Estimates from a network trained on simulations for materials that may not exist

ML-r2SCAN shifted to the HSE06 gap run on ordered Zn₀.₂₅Cd₀.₇₅F₂ (space group Pm3̄m) finished: static index of refraction (electronic only) = 1.57
ML-r2SCAN run on N2MnAl (space group Cmmm) finished: spectral reflectance R(λ) at 650 nm = 38 %
ML-r2SCAN run on Rb₂SrBe₂F₈ (space group R3̄m) finished: Eg (r2SCAN, no SOC) = 8.2 eV
ML-HSE06+SOC run on In0.4375Ga0.5625P0.1875Sb0.8125/In0.25Ga0.75Sb on InAs(001) finished: predicted energy gap of In₀.₄₃₇₅Ga₀.₅₆₂₅P₀.₁₈₇₅Sb₀.₈₁₂₅ = 0.42 eV
ML-r2SCAN run on Y₂Au₂Pd₃ (space group C2/m) finished: rms band velocity at the Fermi level = 5.5 ×10⁵ m/s
ML-r2SCAN run on K₆Mg₅Ti₈InBi₃ (space group P4̄m2) finished: spectral reflectance R(λ) at 650 nm = 44 %
ML-r2SCAN run on Y7SiAsS4I (space group I-42m) finished: fraction of incident sunlight absorbed by an opaque specimen = 56 %
ML-r2SCAN+U run on HoFe₃(BO₃)₄ (space group C2/c) finished: Debye characteristic temperature = 586 K